Estimates for ideal, clean interfaces

TmAu(100)/Bi2Ru2O7(100) by ML-predicted r2SCAN+rVV10 => interfacial work of separation 4.47 J/m²